Learned estimates of DFT results for known or invented materials (not first-principles results):

formula  symmetry  system  method  remark  result
monolayer phosphorene on TiN(100)  -  -  ML-r²SCAN+rVV10  -  unrelaxed work of separation 0.9 J/m²
Sc₂O₃ (scandium oxide)  Ia3̄  oxygen diffusion via vacancies, ion charge: -2, path: the easiest  ML-HSE06 on a learned potential's paths  -  migration barrier 0.9 eV
La₄YSc₃Se₁₂  I4/mmm  -  ML-r²SCAN+rVV10  -  formation energy -2.2 eV per atom
Ge(TeO₃)₂  P2₁/c  I_Te center  ML-r²SCAN with HSE06 band edges  further charges may be stable  transition level above valence band (+1/0) 2.7 eV
Hg₂HfS₂  R3̄m  V_S center  ML-DD-RSH-CAM  further charges may be stable  transition level above valence band (+1/0) 0.5 eV
LaIn2Br5  Pnma  (101) surface  ML-r2SCAN  -  surface energy 0.1 J/m²
a-Ga₄₈Sb₅₂ (at.%)  -  -  ML-r²SCAN+rVV10  a learned potential made the glass  density 5.8 g/cm³
ThUN₂  R3̄m  -  ML-r2SCAN  -  estimated band gap 0.0 eV
double perovskite Sr₂YSbO₆  -  Sn_Sb center  ML-HSE06  further charges may be stable  transition level above valence band (0/-1) 0.8 eV
Sc₃AlSb₂As₂  P6₄22  -  ML-r²SCAN+rVV10  -  shear modulus 49 GPa
BaTiAg₂TeSe₃  P321  -  ML-r2SCAN  -  electronic permittivity 8
Ca2ZnPN  P21/m  -  ML-r2SCAN  -  hole mass 0.3 m_e
RuAl (110)–Al-terminated 211 MAX-type Nb₂AlC (0001) interface  -  -  ML-r²SCAN+rVV10  this method failed a lab check  work of separation 4.2 J/m²
BaTc₂B₂  I4/mmm  -  ML-r2SCAN  -  bulk modulus 83 GPa
monoclinic PbTi₃O₇ (001)/defect chalcopyrite ZnAl₂Se₄ (100)  -  -  ML-r²SCAN+rVV10  this method failed a lab check  work of separation 0.3 J/m²
a-(La₂O₃)₀.₃₁₆(SiO₂)₀.₄₈₇(MgO)₀.₁₉₇  -  -  ML-r2SCAN  a learned potential made the glass  estimated gap with tail states 4.4 eV
KSr₃GaAl₂Ge₃O₁₄  P1  -  ML-r²SCAN+rVV10  -  shear modulus 37 GPa
a-(SiO₂)₀.₇₅₃(Bi₂O₃)₀.₁₇₆(HfO₂)₀.₀₇₁  -  -  ML-r²SCAN with HSE06's shift  a learned potential made the glass; this method failed a lab check  estimated Tauc gap 4.5 eV
NdSI (neodymium sulfide iodide)  Pca2₁  P_S center  an ML model of the study of a defect (r²SCAN+rVV10, against HSE06's band edges)  further charges may be stable  defect's formation energy in mid-gap, under the growth that favours it 1.2 eV
LaScO₃/KTaO₃ heterostructure, (001) orientation, at the in-plane lattice constant of NdScO₃  -  -  an ML model of a dielectric-dependent hybrid + spin-orbit coupling  this method failed a lab check  hole barrier from the first layer into the second 0.0 eV
Nb (110)–bismite-type Bi₂O₃ (010) interface  -  -  ML-r²SCAN+rVV10 with HSE06 band edges  -  electron barrier 1.0 eV
amorphous Ge27As9Si18Se46  -  -  an ML model of a learned potential  -  density 4.0 g/cm³
Y3Zn2Au  P-3m1  -  ML-r2SCAN  -  estimated band gap 0.0 eV
PbPt(PO₄)₂  C2/m  -  ML-r2SCAN  -  electron effective mass 1.2 electron masses